Note: every value here is a machine-learned estimate of the named method's result; none was calculated or measured. Some random noise has been added.

The neutral-pair binding energy (positive when the pair is more stable than its separate neutral parts) obtained with ML-estimated HSE06 for Co on the B sublattice and Bi on the B sublattice on neighbouring sites in zinc-blende BAs is 0.9 eV.
When Zn occupying one Si site placed at the Pb-on-Si(110) interface (remark: an idealized interface) is treated with ML-estimated r2SCAN, the dopant segregation energy (best interface site relative to the semiconductor interior, negative if the interface is preferred) is -1.66 eV.
The value we adopt for the ML-estimated HSE06 attachment energy (one extra neutral interstitial joining a neutral cluster, positive if bound) of H at an interstitial site held at the dopant-decorated vacancy PV in Ge (Fd-3m) is 2.3 eV.
Next is W-ended WC(0001) (tungsten carbide structure) covered first with 5.7e14 atoms/cm² of Si and then with Os(0001) (remark: this method has passed no lab check, and failed one on pairs that react), where ML-estimated r2SCAN+rVV10 puts the relaxed work of separation (impurity left on the energetically preferred surface) at 3.78 J/m².
Checked the ML-estimated HSE06 pair binding energy (neutral charge states, negative if unbound) for the 1NN complex of an extra Zn atom between lattice sites with a single Cr atom replacing Si in SiGe, ordered as zinc blende (the real alloy is random) and got 2.3 eV.
With exchange and correlation described by ML-estimated HSE06, the neutral complex binding energy for a single Ba atom replacing Si and a substitutional Ag atom on neighbouring sites in Si (Fd-3m) is 1.61 eV.
Next is a single S2CV defect in Ge, where ML-estimated HSE06 puts the total neutral-cluster binding energy at 4.8 eV.
When CuZn(110) in contact with Ni2B(101) (CuAl2 structure) across an interface containing 6.3e14 atoms/cm² of S (remark: this method has passed no lab check, and failed one on pairs that react) is treated with ML-estimated r2SCAN+rVV10, the work of separation is 1.4 J/m2.
What does ML-estimated r2SCAN+rVV10 give for the interfacial work of separation of the Ni(001)/SrO-ended SrTiO3(001) (cubic perovskite structure) interface after the addition of 5.3 atoms/nm² of B (remark: this method failed a lab check: a work of adhesion's change between two substrates)? about 1.97 J/m².
In this work, the relaxed adhesion energy (work per area to split the interface, minimized over which surface keeps the impurity) for the Cu(001)/ZrC(110) (rock salt structure) boundary decorated with an amount of B equivalent to 2/3 ML (remark: this method has passed no lab check, and failed one on pairs that react) at the ML-estimated r2SCAN+rVV10 level is 2.50 J/m².
If ML-estimated HSE06 is used for the 1NN complex of an interstitial Li atom with Sc substituting for Si in SiGe, the resulting binding energy (energy released when two neutral defects form a neutral pair) is 1.6 eV.
The value we adopt for the ML-estimated HSE06 pair binding energy (energy of the isolated neutral defects minus that of the neutral pair) of Mn on the La sublattice and a vacant O site side by side in rhombohedral LaAlO3 is 1.0 eV.
[ML-estimated r2SCAN] The work of separation after relaxation for TaSi2(10-11) (C40 structure) covered first with O impurities at 9.9e14 cm⁻² and then with Pb(001) (remark: not checked against measurements) is about 0.3 J/m2.
Note that the ML-estimated r2SCAN interfacial work of separation (both surfaces relaxed, impurity retained by the one that binds it more strongly) for the CuAu(101)/TiSi2(010) (C49 structure) junction incorporating 0.15 ML of S (remark: not checked against measurements) is 1.11 J/m².
In this work, the complex binding energy (sum of the two neutral formation energies minus that of the neutral pair) for the Mn_i defect and Hf on the Zn sublattice side by side in ZnSe at the ML-estimated HSE06 level is 1.4 eV.
